Estimates for ideal, clean interfaces

We ran ML-estimated r2SCAN+rVV10 on P4/nmm PrSF(001) on Pnma La2TiO5(100) and found that its interfacial work of separation is 1.31 J m-2.
When P6222 NbSi2(10-10) on Pnma BaCl2(100) is calculated with ML-estimated r2SCAN+rVV10 (remark: this method failed a lab check: work of separation), the interfacial work of separation is 0.76 J m-2.
When SrMg(111) covered by dititanium carbide (111) is calculated with ML-estimated r2SCAN+rVV10, the interfacial work of separation is 2.4 J m-2.
We ran ML-estimated r2SCAN+rVV10 on beryllium fluoride (10$\bar{1}$1) covered by Zr$_{3}$AlN(010) (remark: this method failed a lab check: work of separation) and found that its interfacial work of separation is 1.29 J m-2.
When Pm-3m NiAl(110) on Pa-3 PdAs2(110) is calculated with ML-estimated r2SCAN+rVV10, the interfacial work of separation is 1.89 J m-2.
When PtSb(10$\bar{1}$0) covered by tantalum disilicide (10$\bar{1}$0) is calculated with ML-estimated r2SCAN+rVV10, the interfacial work of separation is 2.22 J m-2.
We ran ML-estimated r2SCAN+rVV10 on platinum tetrafluoride (100) covered by sodium chloride (100) and found that its interfacial work of separation is 0.92 J m-2.
When magnesium fluoride (101) covered by zinc(0001) is calculated with ML-estimated r2SCAN+rVV10 (remark: this method failed a lab check: work of separation), the interfacial work of separation is 0.33 J m-2.
We ran ML-estimated r2SCAN+rVV10 on hexagonal cadmium sulfide (10$\bar{1}$0) covered by YbHg(100) (remark: this method failed a lab check: work of separation) and found that its interfacial work of separation is 1.61 J m-2.
When niobium-germanium(111) covered by fcc cobalt(111) is calculated with ML-estimated r2SCAN+rVV10, the interfacial work of separation is 3.64 J m-2.
We ran ML-estimated r2SCAN+rVV10 on Fd-3m MgAl2O4(100) on C2/c Li3TaO4(001) and found that its interfacial work of separation is 1.74 J m-2.
We ran ML-estimated r2SCAN+rVV10 on tungsten disulfide (0001) covered by RbSmS$_{2}$(0001) and found that its interfacial work of separation is 0.22 J m-2.
When calcium oxide (110) (rock salt structure) covered by gold(111) is calculated with ML-estimated r2SCAN+rVV10 (remark: this method failed a lab check: a work of adhesion's change between two substrates), the interfacial work of separation is 1.12 J m-2.
We ran ML-estimated r2SCAN+rVV10 on Hf$_{3}$Al$_{3}$C$_{5}$(0001) covered by dimolybdenum nitride (100) and found that its interfacial work of separation is 3.11 J m-2.
When gallium fluoride (01$\bar{1}$2) covered by copper(I) chloride (110) is calculated with ML-estimated r2SCAN+rVV10, the interfacial work of separation is 0.49 J m-2.
When zirconium disilicide (001) covered by neodymium monosulfide (100) is calculated with ML-estimated r2SCAN+rVV10, the interfacial work of separation is 1.4 J m-2.
When germanium(100) covered by silicon(100) is calculated with ML-estimated r2SCAN+rVV10, the interfacial work of separation is 2.23 J m-2.
When cubic zinc sulfide (111)A covered by Co$_{2}$FeAl(111) is calculated with ML-estimated r2SCAN+rVV10 (remark: this method failed a lab check: work of separation), the interfacial work of separation is 2.34 J m-2.
When YCu$_{5}$(10$\bar{1}$0) covered by ZrRh$_{3}$(111) is calculated with ML-estimated r2SCAN+rVV10, the interfacial work of separation is 3.7 J m-2.
We ran ML-estimated r2SCAN+rVV10 on iron disilicide (110) covered by tantalum(100) (remark: this method failed a lab check: work of separation) and found that its interfacial work of separation is 4.48 J m-2.
We ran ML-estimated r2SCAN+rVV10 on Pm-3m VRh3(100) on Pm-3m PrMg(100) and found that its interfacial work of separation is 3.96 J m-2.
We ran ML-estimated r2SCAN+rVV10 on cubic cadmium selenide (110) covered by Pd$_{2}$Ge(11$\bar{2}$1) (remark: this method failed a lab check: work of separation) and found that its interfacial work of separation is 0.93 J m-2.
We ran ML-estimated r2SCAN+rVV10 on CoSn(0001) covered by YPt$_{2}$(111) and found that its interfacial work of separation is 3.52 J m-2.
When CaTi$_{2}$O$_{4}$(010) covered by Pt$_{6}$Si$_{5}$(001) is calculated with ML-estimated r2SCAN+rVV10, the interfacial work of separation is 2.27 J m-2.
When Fm-3m NaBr(110) on Pnma SrSnO3(001) is calculated with ML-estimated r2SCAN+rVV10, the interfacial work of separation is 0.95 J m-2.
We ran ML-estimated r2SCAN+rVV10 on SiGe(110) covered by titanium silicon carbide (0001) (remark: this method failed a lab check: work of separation) and found that its interfacial work of separation is 3.88 J m-2.
We ran ML-estimated r2SCAN+rVV10 on indium arsenide (110) covered by Ni$_{5}$Ge$_{3}$(100) (remark: this method failed a lab check: work of separation) and found that its interfacial work of separation is 1.89 J m-2.
We ran ML-estimated r2SCAN+rVV10 on titanium monosilicide (110) covered by lithium(100) and found that its interfacial work of separation is 1.78 J m-2.
We ran ML-estimated r2SCAN+rVV10 on ytterbium(111) covered by NbGa$_{3}$(101) and found that its interfacial work of separation is 2.5 J m-2.
We ran ML-estimated r2SCAN+rVV10 on aluminum phosphide (111)A covered by hexagonal boron nitride (0001) and found that its interfacial work of separation is 0.36 J m-2.
We ran ML-estimated r2SCAN+rVV10 on P4/mmm MnIr(110) on P-3m1 TiSe2(0001) and found that its interfacial work of separation is 1.57 J m-2.
When osmium(10$\bar{1}$1) covered by tantalum arsenide (103) is calculated with ML-estimated r2SCAN+rVV10, the interfacial work of separation is 3.81 J m-2.